Estimated by a model fitted to DFT

Compound	Theory	Remark	W_sep [J/m²]
Pbam Ru5Si3(010) on Fm-3m La(100)	ML-r²SCAN+rVV10	-	3.6
Ni₃Ge (111) [Pm3̄m] on LaB₆ (111) [Pm3̄m]	ML-r²SCAN+rVV10	-	2.48
Nb₅Ge₃ (110) [I4/mcm] on MgPd (110) [Pm3̄m]	ML-r²SCAN+rVV10	-	2.79
TiRu (111) [Pm3̄m] on ZnSiN₂ (010) [Pna2₁]	ML-r²SCAN+rVV10	this method failed a lab check: work of separation	3.24
interface between Ag (111) and Al-terminated LiAlO₂ (101) (γ-LiAlO2 structure)	ML-r²SCAN+rVV10	this method failed a lab check: a work of adhesion's change between two substrates	0.91
P63/mmc V2AlC(0001) on Pm-3m SrHg(111)	ML-r²SCAN+rVV10	-	2.34
Bi₃Se₄ (0001) [R3̄m] on PtCoO₂ (0001) [R3̄m]	ML-r²SCAN+rVV10	-	3.15
SrHg (110) [Pm3̄m] on BaZnO₂ (101̄0) [P3₁21]	ML-r²SCAN+rVV10	this method failed a lab check: work of separation	1.57
FeAl₆ (001) [Cmcm] on CuAlS₂ (110) [I4̄2d]	ML-r²SCAN+rVV10	this method failed a lab check: work of separation	0.95
Fm-3m Na2S(111) on Fm-3m CdO(100)	ML-r²SCAN+rVV10	-	0.48
Tm (101̄1) [P6₃/mmc] on SrAs (101̄0) [P6̄2m]	ML-r²SCAN+rVV10	this method failed a lab check: work of separation	1.85
DyH₂ (110) [Fm3̄m] on MgGeN₂ (010) [Pna2₁]	ML-r²SCAN+rVV10	this method failed a lab check: work of separation	1.71
Sb (0001) [R3̄m] on Ba₂Bi₂O₅ (101̄) [P2₁/c]	ML-r²SCAN+rVV10	this method failed a lab check: work of separation	0.32
Ti₃InN (111) [Pm3̄m] on BiVO₄ (001) [Pbcn]	ML-r²SCAN+rVV10	this method failed a lab check: work of separation	2.99
BaMoO₃ (110) [Pm3̄m] on NaH (100) [Fm3̄m]	ML-r²SCAN+rVV10	this method failed a lab check: work of separation	0.98
NbGa₃ (001) [I4/mmm] on Si₃N₄ (101̄0) [P6₃/m]	ML-r²SCAN+rVV10	this method failed a lab check: work of separation	2.18
LaSe (100) [Fm3̄m] on V (111) [Im3̄m]	ML-r²SCAN+rVV10	-	2
Sr₂Si (001) [Pnma] on TiNb₃O₆ (101̄1) [R3̄]	ML-r²SCAN+rVV10	-	1.32
YGe₃ (001) [Cmcm] on Nb₂C (011) [Pnma]	ML-r²SCAN+rVV10	-	2.66
RuSb₂ (101) [Pnnm] on TmN (100) [Fm3̄m]	ML-r²SCAN+rVV10	-	1.48
P4/mbm Ta3B2(110) on Pm-3m Sc3InN(110)	ML-r²SCAN+rVV10	-	3.08
Sr₂Nb₅O₉ (001) [P4/mmm] on IrO₂ (100) [P4₂/mnm]	ML-r²SCAN+rVV10	-	2.52
interface between CuAu (101) and VN (001) (rock salt structure)	ML-r²SCAN+rVV10	this method has passed no lab check, and failed one on pairs that react	1.54
InF₃ (101̄4) [R3̄c] on LiCl (100) [Fm3̄m]	ML-r²SCAN+rVV10	-	0.68